Surrogate-model predictions

| Crystal | Symmetry | Case | Theory | Remark | Result |
|---|---|---|---|---|---|
| monoclinic HfO2 | - | interstitial O and the Li_Hf substitutional defect on neighbouring sites | ML-HSE06 | shallow levels aren't counted | CBM-referenced depth of ε(-1/-3) 3.57 eV |
| 4H-SiC | P63mc | substitutional Al on the Si sublattice next to Cl at a C site | surrogate HSE06 | - | binding energy for Al_Si(-1) + Cl_C(+2) → Al_Si–Cl_C(+1) 1.66 eV |